Task: estimate the ML model of the study of adsorption in HSE06 (starting from r2SCAN's structures) result for the (01-18) facet of C4Nb3Y (R-3m, rhombohedral).
Answer: HSE06 adsorption energy of H -0.57 eV

Task: estimate the ML-RPBE result for the (111) facet of fcc Sn.
Answer: RPBE adsorption energy of N 1.51 eV

Q: What does an ML model of the study of adsorption in HSE06 (starting from r2SCAN's structures) give for the (100) facet of O5Se2Zn (Pbcn, orthorhombic)?
A: The HSE06 adsorption energy of OH is 2.15 eV.

Task: estimate the ML-RPBE result for the (211) surface of Y2FeIr5B2 (P4/mbm).
Answer: RPBE adsorption energy of OH -1.17 eV

Q: What does ML-RPBE give for the (010) facet of Mn5Ru (Cmmm, orthorhombic)?
A: The RPBE adsorption energy of H is -0.48 eV.

Task: estimate the ML-RPBE result for the (10-11) facet of MoO48Sc24Y7 (R-3, rhombohedral).
Answer: RPBE adsorption energy of OH -1.21 eV

Q: What does ML-RPBE give for the (001) facet of ordered Zr0.5Ti0.5In (I4/mmm, tetragonal)?
A: The RPBE adsorption energy of CO is -1.58 eV.

Task: estimate the ML model of the study of adsorption in HSE06 (starting from r2SCAN's structures) result for the (100) surface of PuTi12Ga7N16 (Pmm2).
Answer: HSE06 adsorption energy of O -0.58 eV

Q: What does an ML model of the study of adsorption in HSE06 (starting from r2SCAN+rVV10's structures) give for the (001) surface of La2CoCu3 (Pmm2)?
A: The HSE06 adsorption energy of H is -0.70 eV.

Task: estimate the ML-RPBE result for the (021) facet of La2Ni4ScTh (Pmm2, orthorhombic).
Answer: RPBE adsorption energy of O -2.44 eV

Task: estimate the ML model of the study of adsorption in HSE06+D4 (starting from r2SCAN's structures) result for the (001) facet of MnNi4Zn7 (P-1, triclinic).
Answer: S adsorption energy (HSE06+D4) -1.75 eV

Task: estimate the ML model of the study of adsorption in HSE06 (starting from r2SCAN+rVV10's structures) result for the (101) surface of BaLaSnTe3 (Pnma).
Answer: HSE06 adsorption energy of O -0.54 eV

Q: What does an ML model of the study of adsorption in HSE06 (starting from r2SCAN's structures) give for the (111) surface of SrB9Au4 (I4/mcm)?
A: The HSE06 adsorption energy of S is -1.73 eV.

Task: estimate the ML-RPBE result for the (10-14) facet of Ir2Nb (R-3m, rhombohedral).
Answer: RPBE adsorption energy of OH -0.96 eV

Task: estimate the ML-RPBE result for the (001) facet of GaMo3Si5 (C2, monoclinic).
Answer: RPBE adsorption energy of H -0.17 eV

Task: estimate the ML-RPBE result for the (001) facet of CdCu2Se4Sn (I-42m, tetragonal).
Answer: RPBE adsorption energy of O 2.22 eV